Throughout this document, values are a machine-learned model's estimates of what the named functional would produce, not calculations or measurements. Some random noise has been added.

Turning to the Zr interstitial at the buried interface of Mg2La (relaxed from COD 2206344)-covered Si(111) (remark: an idealized interface), the estimated r2SCAN segregation energy (energy change on moving the dopant from inside the semiconductor to its most stable interface site) amounts to -0.5 eV.
Estimated r2SCAN | a substitutional Te atom at the interface between CoSi2 (fluorite type) and Si(111) (remark: an idealized interface) | interfacial segregation energy | about -1.4 eV
Turning to the H_i defect at the interface of Ge(110) with an overlayer of Sr5Ge3 (remark: an idealized interface), the estimated r2SCAN bulk-to-interface transfer energy (dopant energy at the best interface site minus that in the semiconductor) amounts to -1.5 eV.
The estimated r2SCAN number for the bulk-to-interface segregation energy of an extra Cu atom between lattice sites at the buried interface of Ta2Si-covered Si(001) (remark: an idealized interface) is -1.4 eV.
This section concerns the Ni interstitial at the interface between Nb and Ge(111) (remark: an idealized interface), whose solute segregation energy (energy with the dopant at its preferred interface site less that with it in the semiconductor) in estimated r2SCAN is -2.44 eV.
Method: estimated r2SCAN; property: dopant segregation energy (best interface site relative to the semiconductor interior, negative if the interface is preferred); structure: one Li atom in an interstitial position located at the SiGe(110)/YSi boundary (remark: an idealized interface); value: -0.32 eV.
The segregation energy (final minus initial energy as the dopant leaves the semiconductor interior for the best interface site) for the amorphous Hf0.7Al0.3O1.59N0.18/SiGe(001) heterointerface hosting interstitial Mo (remark: an idealized interface; a learned potential made the glass), according to estimated r2SCAN, is 0.4 eV.
This section concerns the Ge_Si substitutional defect at the buried interface of Y2Au-covered Si(110) (remark: an idealized interface), whose interfacial dopant segregation energy in estimated r2SCAN is -0.21 eV.
This section concerns a single Zn interstitial at the interface of Ti3Sb on Si(001) (remark: an idealized interface), whose segregation energy (negative when the best interface site is more stable than a site inside the semiconductor) in estimated r2SCAN is -1.53 eV.
We report the estimated r2SCAN interfacial dopant segregation energy for the Hf_i defect at the Pd2Ge/SiGe(001) interface (remark: an idealized interface) as -2.8 eV.
For a substitutional Bi atom at the interface of Si(110) with an overlayer of Sb (arsenic type) (remark: an idealized interface), we find the estimated r2SCAN segregation energy (negative when the best interface site is more stable than a site inside the semiconductor) to be -0.9 eV.
When substitutional C in the interfacial region of Nb5Si3/Ge(001) (remark: an idealized interface) is treated with estimated r2SCAN, the energy of segregation (dopant at the optimal interface site minus dopant in the semiconductor) is -2.0 eV.
For the segregation energy (energy change on moving the dopant from inside the semiconductor to its most stable interface site) of the Ag_i defect at the interface between WSi2 (MoSi2 type) and SiGe(001) (remark: an idealized interface), estimated r2SCAN yields about -2.05 eV.
The estimated r2SCAN prediction for the segregation energy of the vanadium interstitial at the interface of Si(111) with an overlayer of Mg2La (remark: an idealized interface) is about -1.9 eV.
For the interfacial segregation energy of an interface between Ga and Si(110) containing the Cl interstitial (remark: an idealized interface), estimated r2SCAN yields -2.6 eV.
For an interstitial S atom where NbNi3 meets Si(111) (remark: an idealized interface), the estimated r2SCAN dopant segregation energy is -1.81 eV.
